Estimated by a model fitted to DFT

surrogate r²SCAN+rVV10 run on monoclinic CoGe(100) covered by tetragonal WSi2(001) finished: work of separation per unit area = 3.3 J m⁻²
surrogate r²SCAN+rVV10 run on tetragonal CaMoO4(001) covered by orthorhombic AlGaN2(100) [wurtzite (11-20)] finished: work of separation per unit area = 2.2 J m⁻²
surrogate r²SCAN+rVV10 run on Cu(001)/Ti-terminated Ti2AlN(0001) (remark: this method has passed no lab check, and failed one on pairs that react) finished: interface separation energy = 4.6 J m⁻²
surrogate r²SCAN+rVV10 run on trigonal Ti2O(10-10) covered by orthorhombic AuSn4(001) finished: work of separation per unit area = 3 J m⁻²
surrogate r²SCAN+rVV10 run on Fm-3m Pb(111) on C2/m MgV2O6(001) (remark: this method failed a lab check: work of separation) finished: work of separation per unit area = 0.4 J m⁻²
surrogate r²SCAN+rVV10 run on tetragonal AgGaSe2(101) covered by cubic ErSb(100) (remark: this method failed a lab check: work of separation) finished: work of separation per unit area = 0.8 J m⁻²
surrogate r²SCAN+rVV10 run on Pnnm FeSe2(101) on Fm-3m HgF2(110) finished: work of separation per unit area = 1.1 J m⁻²
surrogate r²SCAN+rVV10 run on tetragonal V8N(100) covered by FeB-type ZrGe(010) finished: work of separation per unit area = 4 J m⁻²
surrogate r²SCAN+rVV10 run on cubic Ni3Ge(110) covered by face-centered cubic Al(110) finished: work of separation per unit area = 4.5 J m⁻²
surrogate r²SCAN+rVV10 run on body-centered cubic Mo(110) covered by orthorhombic MoGe2(001) finished: work of separation per unit area = 4.1 J m⁻²
surrogate r²SCAN+rVV10 run on P63/mmc Ta4AlC3(0001) on Cmmm Ta5B6(010) finished: work of separation per unit area = 6.1 J m⁻²
surrogate r²SCAN+rVV10 run on cubic CaO(100) covered by hexagonal Tc(0001) (remark: this method failed a lab check: work of separation) finished: work of separation per unit area = 1.2 J m⁻²
surrogate r²SCAN+rVV10 run on P-3m1 PtS2(0001) on Fm-3m Cs2ZrCl6(111) finished: work of separation per unit area = 0.3 J m⁻²
surrogate r²SCAN+rVV10 run on cuprite Cu2O(111) covered by layered hexagonal MgMoN2(10-10) finished: work of separation per unit area = 1.6 J m⁻²
surrogate r²SCAN+rVV10 run on C49 ZrSi2(021) covered by cubic LuMg(100) finished: work of separation per unit area = 2.9 J m⁻²
surrogate r²SCAN+rVV10 run on Pmn21 Cu2MgSiSe4(010) on Fm-3m HgF2(111) finished: work of separation per unit area = 1 J m⁻²